Crystal, Symmetry, System, Theory, Remark, Result
In₃O₃N, No. 166, Ni at an interstitial site, "an ML model of the study of a defect (r2SCAN, against HSE06's band edges)", further charges may be stable, "defect's formation energy in mid-gap, under the growth that favours it 0.10 eV"
Co₄CaO₇, No. 15, "F-for-O substitution, growth conditions giving the lowest defect formation energy", ML-r2SCAN with HSE06 band edges, further charges may be stable, formation energy with Fermi level in mid gap 0.71 eV
La₂O₂S, No. 164, "Si-for-O substitution, growth conditions giving the lowest defect formation energy", ML-r2SCAN with HSE06 band edges, further charges may be stable, formation energy with Fermi level in mid gap 3.33 eV
Y₂LaCsF₁₀, No. 139, "Y-site vacancy, growth conditions giving the lowest defect formation energy", ML-r2SCAN+rVV10 with HSE06 band edges, further charges may be stable, formation energy with Fermi level in mid gap -0.08 eV
Sc₂Se₃, No. 12, "N-for-Se substitution, growth conditions giving the lowest defect formation energy", ML-r2SCAN with HSE06 band edges, further charges may be stable, formation energy with Fermi level in mid gap 1.31 eV
Mg₆Se₅S, No. 12, "Li-for-Mg substitution, growth conditions giving the lowest defect formation energy", ML-r2SCAN with HSE06 band edges, further charges may be stable, formation energy with Fermi level in mid gap -0.33 eV
Ca5P8, C2/m, "Zr on P's site, in the growth that favours it most", ML-r2SCAN with HSE06 band edges, further charges may be stable, formation energy with Fermi level in mid gap 3.21 eV
TeSe₅, No. 5, "N-for-Se substitution, growth conditions giving the lowest defect formation energy", ML-r2SCAN+rVV10 with HSE06 band edges, further charges may be stable, formation energy with Fermi level in mid gap 3.33 eV